LaNbSiO₆ in P3̄1c
functional: ML-r2SCAN, quasi-harmonic to first order
mean linear thermal expansion at 300 K by r2SCAN: 5.5 10⁻⁶/K

hexagonal Sc₅Si₃(101̄0)/cubic Y₂Ti₂O₇(110) contact, coincidence cell 2
functional: ML-r2SCAN+rVV10 with HSE06 band edges
remark: this method failed a lab check
electron barrier: 0.46 eV

Ca₃GeP₃HN₈ in P1̄
functional: ML-DFT (r2SCAN)
mean electron mass: 1.16 m_e

LiHf2N3 in Immm
functional: ML-DFT (r2SCAN)
estimated band gap: 0.98 eV

tetragonal CuBSe₂(103) on monoclinic Ta₂O₅(110)
functional: ML-r2SCAN+rVV10 with HSE06 band edges
valence offset (film less substrate): 2.72 eV

NaCuHfFe3 in P42/mcm
functional: ML-DFT (r2SCAN)
shear modulus: 28.4 GPa

SiMoH₁₄C₂₁N₂ in P1
functional: ML-DFT (r2SCAN)
mean electron mass: 5.4 m_e

Cr(110) on NaF(001) (rock salt structure)
functional: ML-r2SCAN+rVV10
remark: this method failed a lab check
work of separation: 0.40 J/m²

tetragonal Nb₃Si₂(100)/orthorhombic Ca₂Si(100) contact
functional: ML-r2SCAN+rVV10 with HSE06 band edges
remark: this method failed a lab check
electron barrier: 0.21 eV

amorphous aluminum silicon strontium oxide (Al₀.₅Si₀.₃Sr₀.₂O₁.₅₅)
functional: ML-hybrid DFT (HSE06)
remark: a learned potential made the glass
estimated gap with tail states: 5.35 eV

Mg₃Ni₄O₈ in P1
functional: ML-r2SCAN+U
hole mass: 4.5 m_e

Al₅Pt₆Zn in Cmmm
functional: ML-DFT (r2SCAN)
energy of formation: -0.96 eV/atom